AtBr2Hg [C2/m, No. 12] by ML-r²SCAN+rVV10 → predicted E_g^SOC 1.1 eV
AgAl3F26Zr4 [P-3m1, No. 164] by ML-r2SCAN → predicted E_g^SOC 4.0 eV
Ca8CuAs7Ir4 [C2/c] by ML-r2SCAN → predicted E_g^SOC 0.0 eV
HfO8W2 [P-3m1, No. 164] by ML-GW (G₀W₀@r²SCAN) → predicted E_g^SOC 6.2 eV
S8Tb5Tl [P2/c, No. 13] by ML-r2SCAN (remark: 4f levels left out) → predicted E_g^SOC 2.0 eV
Co2O9PuSr3 [C2, No. 5] by ML-HSE06 → predicted E_g^SOC 1.6 eV
AgBa2Ga3In4 [P-4m2, No. 115] by ML-r2SCAN → predicted E_g^SOC 0.0 eV
IN2U2 [I4/mmm, No. 139] by ML-r2SCAN → predicted E_g^SOC 0.0 eV
Br8I2Pb5 [R3m, No. 160] by ML-HSE06 → predicted E_g^SOC 2.4 eV
Sr2CaH6 [Pnma] by ML-HSE06 → predicted E_g^SOC 4.0 eV
C10H9N3O3 [P-1] by ML-HSE06 → predicted E_g^SOC 2.9 eV
AgTl2PuCl6 [C2/m] by ML-HSE06 → predicted E_g^SOC 3.1 eV
H3I2MgN2Ti4 [P2_1/c, No. 14] by ML-r²SCAN+rVV10 → predicted E_g^SOC 0.0 eV
Cu4O12TiZr3 [P2_1, No. 4] by ML-HSE06 → predicted E_g^SOC 3.5 eV
AsN2Ni4S2 [C2/m, No. 12] by ML-r²SCAN+rVV10 → predicted E_g^SOC 0.0 eV
K7NaO32P8Zr4 [P1, No. 1] by ML-r²SCANh → predicted E_g^SOC 5.9 eV
MgCo5Si2PdPtW [I-4m2] by ML-r2SCAN → predicted E_g^SOC 0.0 eV
AgCeSbSe4 [P4_122, No. 91] by ML-HSE06 → predicted E_g^SOC 0.7 eV
Ca6NbSn3Ta14 [P4_2/mnm, No. 136] by ML-r2SCAN → predicted E_g^SOC 0.0 eV
GaHf2InNi2Zn2 [Pmmm, No. 47] by ML-r2SCAN → predicted E_g^SOC 0.0 eV
NpO12Sb6 [R-3, No. 148] by ML-HSE06 → predicted E_g^SOC 3.3 eV
Bi7F12Re [R-3, No. 148] by ML-HSE06 → predicted E_g^SOC 0.6 eV
La4Cu3NiGe8Pd4 [P4/nmm] by ML-r2SCAN → predicted E_g^SOC 0.0 eV
HgKO9V3 [P2_12_12_1, No. 19] by ML-r2SCAN → predicted E_g^SOC 2.6 eV